# Predictions of a model fitted to DFT for real and hypothetical materials (not simulated directly)

indium monoselenide [R3m], I on the Se site | ML-r2SCAN+rVV10 with HSE06 band edges (remark: further charges may be stable) | ε(1+/0) − E_v: 1.15 eV
Rb2Se3(010) [Cmc21]/LaSF(001) [P4/nmm] interface | ML-r2SCAN+rVV10 with HSE06 band edges | band offset VBM(Rb2Se3) − VBM(LaSF): 1.32 eV